Estimated by a model fitted to DFT

| Formula | Functional | Ideal work of separation [J m⁻²] |
|---|---|---|
| orthorhombic Ag$_{3}$Sn(001) with a cubic ZrN(100) overlayer | estimated r²SCAN+rVV10 | 1.48 |
| P4/mbm Mo3B2(100) on Pm-3m ScAl3(110) | estimated r²SCAN+rVV10 | 3.99 |